Surrogate-model predictions

formula	method	remark	work of separation [J/m^2]
orthorhombic AlGaN2 (100) [wurtzite (11-20)]/trigonal Er2O2Se (0001) interface	surrogate r²SCAN+rVV10	-	1.92
P6/mmm La10Si8O3(10-10) on I4/mmm TaNi2(112)	surrogate r²SCAN+rVV10	-	3.42
rhombohedral B (01-12)/tetragonal Ba4As2O (001) interface	surrogate r²SCAN+rVV10	-	1.89
CsCl-type ThTe (110)/orthorhombic ScGe2 (021) interface	surrogate r²SCAN+rVV10	-	2.04
tetragonal Nb4O5 (201)/rhombohedral RbLuO2 (0001) interface	surrogate r²SCAN+rVV10	this method failed a lab check: work of separation	0.35
hexagonal YCu5 (10-10)/cubic Mo3Si (100) interface	surrogate r²SCAN+rVV10	-	3.51
hcp Tl (10-10)/MAX-phase Ti2AlN (0001) interface	surrogate r²SCAN+rVV10	-	2.39
P42/mnm TaO2(100) on Im-3m Na(100)	surrogate r²SCAN+rVV10	-	0.81
F-43m LiZnN(110) on Fm-3m PbS(110)	surrogate r²SCAN+rVV10	-	0.98
Cmcm HfGe2(010) on Pm-3m ScRh3(110)	surrogate r²SCAN+rVV10	-	4.64
hexagonal Zn (0001)/P-AuBr (001) interface	surrogate r²SCAN+rVV10	this method failed a lab check: work of separation	0.33
Pnma Cr3C2(101) on P63/mmc WS2(0001)	surrogate r²SCAN+rVV10	this method failed a lab check: work of separation	0.96
orthorhombic KCuO2 (110)/cubic GaN (111)A interface	surrogate r²SCAN+rVV10	-	1.42
Pm-3m FeNi3(110) on P63/mmc Zn(0001)	surrogate r²SCAN+rVV10	-	3.38
hexagonal WC (11-20)/orthorhombic Ca2SiO4 (010) interface	surrogate r²SCAN+rVV10	this method failed a lab check: work of separation	1.7
Fm-3m ScS(100) on P4/mbm YB4(001)	surrogate r²SCAN+rVV10	-	3.14
α-Ta (110)/rhombohedral ZnGeO3 (0001) interface	surrogate r²SCAN+rVV10	this method failed a lab check: work of separation	1.64
Fm-3m CaSe(100) on Pnma BiF3(100)	surrogate r²SCAN+rVV10	-	0.83
cubic SrTl (111)/trigonal BaMg2As2 (0001) interface	surrogate r²SCAN+rVV10	this method failed a lab check: work of separation	0.96
orthorhombic Li2PdO2 (011)/tetragonal SnO2 (101) interface	surrogate r²SCAN+rVV10	-	1.48
face-centered cubic Ag (110)/tetragonal BiOI (001) interface	surrogate r²SCAN+rVV10	this method failed a lab check: work of separation	0.53
L12 VRh3 (110)/rhombohedral Ti5Al2C3 (0001) interface	surrogate r²SCAN+rVV10	-	5.24
Td-WTe2 (001)/cubic GaN (111)A interface	surrogate r²SCAN+rVV10	this method failed a lab check: work of separation	0.77
Tl(0001) on TaB(111) (CrB structure)	surrogate r²SCAN+rVV10	this method has passed no lab check, and failed one on pairs that react	1.69
rhombohedral NaErS2 (0001)/PuBr3-type DyCl3 (021) interface	surrogate r²SCAN+rVV10	-	0.38
P42/m PdS(110) on F-43m YNiBi(110)	surrogate r²SCAN+rVV10	-	1.89
I4/m Nb21S8(110) on Fm-3m Au(110)	surrogate r²SCAN+rVV10	-	3.97
cubic TaN (100)/rhombohedral Bi (0001) interface	surrogate r²SCAN+rVV10	-	0.91
rhombohedral RbNdS2 (10-14)/cubic NaCl (100) interface	surrogate r²SCAN+rVV10	-	0.38
pyrochlore Bi2Ir2O7 (110)/cubic HfN (100) interface	surrogate r²SCAN+rVV10	-	3.32
cubic FeRh (100)/tetragonal MgF2 (100) interface	surrogate r²SCAN+rVV10	this method failed a lab check: work of separation	0.79
Fm-3m Na2O(111) on P-1 Bi4O7(010)	surrogate r²SCAN+rVV10	-	1.28